Estimates, from a fitted model

For each compound: ML-estimated heat conductivity [W/(cm K)]; ML-estimated bulk modulus [GPa]; ML-estimated Debye temperature [kelvins]
Li3TeIO4 | 0.0145, 42, 300
La2Co12As7 | 0.0207, 140, 370
LiAlIn2Te5 | 0.0124, 26, 180
CaAg2SnSe4 | 0.00462, 39, 160
VPd2Se3 | 0.0169, 60, 190
ZrNiGe | 0.067, 160, 440
Ti3N0.516C0.774 | 0.240, 180, 590
SmSbSe1.84Te0.16S | 0.0064, 47, 210
Rb4PbCl6 | 0.00473, 14, 150
Nb3B8 | 0.70, 260, 880
Lu0.3Ho0.7VO4 (space group #141) | 0.068, 140, 410
GdFe4Sb12 | 0.0174, 90, 300
Sm3Y5O12 | 0.0496, 150, 440
RbSc0.97Nd0.03S2 | 0.0234, 52, 330
Ce2O2.3S0.7 | 0.0337, 100, 350
MgAgP | 0.0202, 76, 320
Ga0.6Al0.4S | 0.067, 31, 270
Sr4TmB3O10 | 0.0160, 80, 410
NaGaSe2 | 0.0162, 31, 210
Cs4CeRuS2O3 | 0.0092, 31, 170
TiCdAu2S6 | 0.0138, 39, 210
Li0.05Na0.95YTi2O6 | 0.0222, 170, 620
EuDy3O7 | 0.0338, 150, 380
Ge2Hg6O7 | 0.0136, 58, 190
BaB3 | 0.108, 90, 520
Ga2NiTe4 | 0.0243, 34, 190
Mn0.5Ge0.5Ni6O8 (space group #225) | 0.083, 190, 570
Cu3SnP7 | 0.0326, 79, 390
Be0.06Zn0.94Se | 0.069, 67, 280
Cu3NbS3.79Se0.21 | 0.0346, 44, 290
Tl3In3SnSe6S | 0.00372, 25, 150
K0.1Rb0.9AuCl4 | 0.0072, 14, 120